A machine-learned model estimated all of the following values to approximate the stated functional; they are not calculations or measurements. Some random noise has been added.

For substitutional Ti on the W site paired with an adsorbed Ru atom at nearest-neighbour distance in monolayer WSe2, the binding energy (energy released when two neutral defects form a neutral pair) at the ML-HSE06 level of theory is about 2.1 eV.
Checked the ML-HSE06 pair binding strength (energy by which the neutral pair lies below its separate neutral constituents) for the centre in α-Al2O3 resulting from the capture of Sc at an interstitial site by the O monovacancy and got about 3.37 eV.
With ML-HSE06, the pair binding energy (energy of the isolated neutral defects minus that of the neutral pair) for the H_i defect and the Cl-on-Se substitution on neighbouring sites in bulk 2H-WSe2 is about 0.0 eV.
What does ML-HSE06 give for the binding energy (drop in energy from two distant neutral defects to one neutral pair) of the defect formed when a vacancy left by a missing Te atom captures the Cu interstitial in ZnTe? about 1.8 eV.
ML-HSE06 predicts the binding energy (separated minus paired, all defects neutral) for As on the Mo sublattice and one C atom in place of a host Se atom on neighbouring sites in monolayer MoSe2 to be 1.20 eV.
For reference, the ML-HSE06 pair dissociation energy (energy needed to split the neutral pair into isolated neutral defects) for Zn at an interstitial site and Au at a site normally held by Ge in adjacent positions in the rutile GeO2 lattice is about 2.89 eV.
As for diamond with the Be-on-C substitution sitting right next to substitutional Se, the defect-pair binding energy (all species neutral, positive for attraction) with ML-HSE06 comes out at 7.04 eV.
For P on the S sublattice adjacent to a single Cr adatom in monolayer WS2 (remark: all defects neutral), ML-HSE06 gives the binding energy as 2.7 eV.
The predicted defect binding energy (pair and separate parts all uncharged, positive means bound) for the H_O substitutional defect as a nearest neighbour of C substituting for O in β-Ga2O3, using ML-HSE06, is about 0.1 eV.
Within ML-HSE06, the neutral-state binding energy for the Sc_i defect directly beside As on the O sublattice in InGaZnO4 comes to about 2.0 eV.
Entry for a complex of Bi on the P sublattice and the Bi_P substitutional defect at nearest-neighbour separation in InP: ML-HSE06 pair dissociation energy (energy needed to split the neutral pair into isolated neutral defects) = -0.13 eV.
ML-HSE06 puts the pairwise binding energy for the first-neighbour pair formed by the Ti-on-Al substitution and the Cd_Al substitutional defect in rhombohedral LaAlO3 (remark: all defects neutral) at about 4.5 eV.
The ML-HSE06 result for the binding energy (energy released when two neutral defects form a neutral pair) of the Sn-on-Zr substitution and Sb at a site normally held by O side by side in ZrO2 (P21/c) is about 0.8 eV.
